These notes report only estimates from a machine-learned model of what the named methods would give, not calculations or measurements. Some random noise has been added.

Applied to an interstitial sulfur atom where ScNiSi meets Si (001) (remark: an idealized interface), ML-r2SCAN gives the minimum segregation energy (interface minus semiconductor interior, at the most favourable site) as about -3.51 eV.
The table lists the ML-r2SCAN segregation energy (final minus initial energy as the dopant leaves the semiconductor interior for the best interface site) for an extra cobalt atom between lattice sites at the interface of Al₂Ti₂O₇ on Si (001) (remark: an idealized interface; a learned potential made the glass) as about -0.2 eV.
Our ML-r2SCAN estimate of the interfacial dopant segregation energy for an interstitial molybdenum atom at the interface between PtGe₂ and Ge (111) (remark: an idealized interface) is -2.69 eV.
Going by ML-r2SCAN, the bulk-to-interface segregation energy for carbon substituting for Si sitting between the Pt₂Ge film and the Si (001) surface (remark: an idealized interface) should be about -1.1 eV.
